Surrogate-model predictions for materials that may not exist (not calculations)

[ML-r²SCAN] Ni₂RuRh [Cm, no. 8]: ρ(300 K) = 16.9 micro-ohm cm
[ML-r²SCAN] Ti3Cu2Ge4 [C2/m]: ρ(300 K) = 53 micro-ohm cm
[ML-GGA-PBEsol] Ni₅Co [P6̄2m, no. 189]: ρ(300 K) = 2.75 micro-ohm cm
[ML-GGA-PBEsol] PtNi2Si2 [I4/mmm]: ρ(300 K) = 12.2 micro-ohm cm
[ML-r²SCAN] SrAlZn₃Co [P6̄m2, no. 187]: ρ(300 K) = 43.9 micro-ohm cm
[ML-GGA-PBEsol] ScTi₃N₄ [Pm3̄m, no. 221]: ρ(300 K) = 15.5 micro-ohm cm
[ML-r²SCAN] Ba15Al2Ga2Si6Pt [C2/m]: ρ(300 K) = 239 micro-ohm cm
[ML-r²SCAN] Ca₃Bi₄O₁₂ [Im3̄m, no. 229]: ρ(300 K) = 55 micro-ohm cm
[ML-r²SCAN] NiZn₅ [P6̄2m, no. 189]: ρ(300 K) = 6.9 micro-ohm cm
[ML-PBEsol + SOC] Sr₉Mg₃Sn₄ [Imm2, no. 44]: ρ(300 K) = 153 micro-ohm cm
[ML-r²SCAN] SrNiRuB2 [I-4m2]: ρ(300 K) = 27.3 micro-ohm cm
[ML-GGA-PBEsol] Zr₃TaN₄ [Cmmm, no. 65]: ρ(300 K) = 18.1 micro-ohm cm
[ML-PBEsol + SOC] YPt₄Al [I4/mcm, no. 140]: ρ(300 K) = 21.7 micro-ohm cm
[ML-r²SCAN] Cr₂Mn₃C₂ [C2/c, no. 15]: ρ(300 K) = 85 micro-ohm cm
[ML-r²SCAN] Ti₆YN₄ [I4/mmm, no. 139]: ρ(300 K) = 40.3 micro-ohm cm
[ML-r²SCAN] Sr₂Ga₃Te₃Au₂ [Pm, no. 6]: ρ(300 K) = 86 micro-ohm cm